Within ML-r²SCAN+rVV10 with HSE06 band edges, tetragonal LaOF(101)/orthorhombic SrZrO3(001) is found to have a valence offset (film less substrate) of 0.4 eV. Within ML-r²SCAN+rVV10 with HSE06 band edges, tetragonal PtS(100)/hexagonal MoTe2(0001) is found to have a valence offset (film less substrate) of 0.3 eV. cubic ZnFe2O4(100)/cubic RuS2(100) was studied in ML-r²SCAN+rVV10 with HSE06 band edges, where its valence offset (film less substrate) equals -0.6 eV. orthorhombic SiS2(010)/rhombohedral Ba2PCl(10-14) was studied in ML-r²SCAN+rVV10 with HSE06 band edges, where its valence offset (film less substrate) equals -2.9 eV. Within ML-r²SCAN+rVV10 with HSE06 band edges, P42/nmc HfO2(001) on P42/mnm FeGa3(001) is found to have a valence offset (film less substrate) of -4.3 eV. Within ML-r²SCAN+rVV10 with HSE06 band edges, cubic ZrO2(111)/cubic InP(111)A, lattice match 2 is found to have a valence offset (film less substrate) of -3.1 eV. cubic GaN(110)/tetragonal AgIn5Se8(001) was studied in ML-r²SCAN+rVV10 with HSE06 band edges, where its valence offset (film less substrate) equals -0.2 eV. orthorhombic La3TaO7(110)/orthorhombic MgSiN2(010) was studied in ML-r²SCAN+rVV10 with HSE06 band edges, where its valence offset (film less substrate) equals -0.5 eV. cubic Ho2O3(110)/rhombohedral GeTe(11-20) was studied in ML-r²SCAN+rVV10 with HSE06 band edges (remark: 4f levels left out), where its valence offset (film less substrate) equals -3.3 eV. Within ML-r²SCAN+rVV10 with HSE06 band edges, Pnma YScO3(100) on Pnma LaYO3(100) is found to have a valence offset (film less substrate) of -0.1 eV. Within ML-r²SCAN+rVV10 with HSE06 band edges, rhombohedral KNO3(11-20)/tetragonal CuGaSe2(110) is found to have a valence offset (film less substrate) of -3.6 eV. Within ML-r²SCAN+rVV10 with HSE06 band edges, cubic GaAs(110)/orthorhombic Bi2S3(100) is found to have a valence offset (film less substrate) of 1.5 eV. Within ML-r²SCAN+rVV10 with HSE06 band edges, F-43m LiZnN(110) on I222 Ag2BaSnSe4(100) is found to have a valence offset (film less substrate) of -0.6 eV. Within ML-r²SCAN+rVV10 with HSE06 band edges, I4/mmm Na2HgO2(001) on I-42d CdSiAs2(101) is found to have a valence offset (film less substrate) of -0.8 eV. Within ML-r²SCAN+rVV10 with HSE06 band edges, orthorhombic Bi2Al4O9(100)/tetragonal ZnSiAs2(110) is found to have a valence offset (film less substrate) of -2.1 eV. Within ML-r²SCAN+rVV10 with HSE06 band edges, orthorhombic YFeO3(110)/trigonal HfS2(0001) is found to have a valence offset (film less substrate) of 0.1 eV. cubic MgAl2O4(110)/rhombohedral TeO3(01-12) was studied in ML-r²SCAN+rVV10 with HSE06 band edges, where its valence offset (film less substrate) equals 0.9 eV. tetragonal Cu2ZnGeS4(110)/tetragonal Ca4P2O(001), lattice match 2 was studied in ML-r²SCAN+rVV10 with HSE06 band edges, where its valence offset (film less substrate) equals -0.6 eV. Within ML-r²SCAN+rVV10 with HSE06 band edges, cubic BN(100)/tetragonal CuInSe2(110) is found to have a valence offset (film less substrate) of -1.3 eV. Within ML-r²SCAN+rVV10 with HSE06 band edges, cubic GaAs(110)/cubic K2O(110), lattice match 3 is found to have a valence offset (film less substrate) of 1.6 eV. Within ML-r²SCAN+rVV10 with HSE06 band edges, tetragonal CuGaSe2(110)/orthorhombic P(010) is found to have a valence offset (film less substrate) of -0.8 eV. Within ML-r²SCAN+rVV10 with HSE06 band edges, P42/nmc Zn3P2(100) on I4mm Pb2ZrTiO6(110) [perovskite (100)] is found to have a valence offset (film less substrate) of 2.2 eV. orthorhombic Rb2S3(110)/cubic LiAlGe(110) was studied in ML-r²SCAN+rVV10 with HSE06 band edges, where its valence offset (film less substrate) equals -1.6 eV. P42/n Ag4SiO4(110) on Pca21 HfO2(210) was studied in ML-r²SCAN+rVV10 with HSE06 band edges, where its valence offset (film less substrate) equals 1.4 eV.